At the ML-r2SCAN with HSE06 band edges level, Mo3Si on O-terminated diamond(110) (remark: this method failed a lab check) shows an electron Schottky barrier of 3.4 eV.
According to ML-r2SCAN+rVV10, a (0001) slab of As3F (P-3, no. 147) has an IP of 5.7 eV.